However they are worded, all statements below give machine-learned estimates of the named method's results, not calculations or measurements. Some random noise has been added.

Q: What is the ML-r²SCAN+rVV10 relaxed separation work (lower of the values for leaving the impurity on the film or on the substrate) for the Pd(001)/PtCoO2(11-20) (delafossite type) interface with Mn at 0.55 monolayer coverage (remark: this method has passed no lab check, and failed one on pairs that react)? A: 3.4 J/m2.
Density functional theory with ML-r2SCAN puts the relaxed work of separation for an overlayer of Ba(110) on N-terminated Ti3AlN(001) (antiperovskite type) with 12.6 B atoms per square nanometre at the buried interface (remark: not checked against measurements) at 2.3 J/m2.
The ML-r²SCAN+rVV10 value of the relaxed work of separation (cost per unit area of detaching the film, with the impurity on the more favourable face) for Sn(100) in contact with TiSi2(001) (C54 structure) across an interface containing 6.8 Cl atoms per square nanometre (remark: this method has passed no lab check, and failed one on pairs that react) is 0.5 J/m2.
For the relaxed separation work (lower of the values for leaving the impurity on the film or on the substrate) of the Au(111)/TiN(001) (rock salt type) boundary decorated with S at 7.8 atoms per nm² (remark: this method has passed no lab check, and failed one on pairs that react), ML-r²SCAN+rVV10 yields 1.3 J/m2.
What does ML-r²SCAN+rVV10 give for the work of separation (relaxed, with the impurity staying on whichever surface gives the lower energy) of NbB(111) (CrB type) coated with Mo(110), with O at 0.93 monolayer coverage at the boundary (remark: this method has passed no lab check, and failed one on pairs that react)? 2.4 J/m2.
The ML-r²SCAN+rVV10 result for the relaxed separation energy per unit area of the Pb(111)/NaCl(001) (rock salt type) boundary decorated with 1.25 ML of C (remark: this method failed a lab check: a work of adhesion's change between two substrates) is 0.4 J/m2.
ML-r²SCAN+rVV10 | the Sn(100)-on-Ga-terminated Ti2GaC(0001) (211 MAX type) interface carrying F impurities at 1.4e15 cm⁻² (remark: this method has passed no lab check, and failed one on pairs that react) | relaxed work of separation (impurity left on the energetically preferred surface) | about 0.9 J/m2
Entry for the Ce(111)/PtCoO2(11-20) (delafossite type) interface with B at a coverage of 1.22 ML (remark: not checked against measurements): ML-r2SCAN relaxed separation work (lower of the values for leaving the impurity on the film or on the substrate) = 3.3 J/m2.
The film-substrate work of separation (including relaxation, with the impurity remaining on the surface where it is more stable) that ML-r²SCAN+rVV10 assigns to TiN(001) on RuSi(110) (caesium chloride type) with 10.2 P atoms per square nanometre between them (remark: this method has passed no lab check, and failed one on pairs that react) is 1.2 J/m2.
When a film of NiAl(110) on Sc2O3(110) (bixbyite type) with Mn at 3/4 monolayer coverage at the interface (remark: not checked against measurements) is treated with ML-r2SCAN, the film-substrate work of separation (including relaxation, with the impurity remaining on the surface where it is more stable) is about 1.9 J/m2.
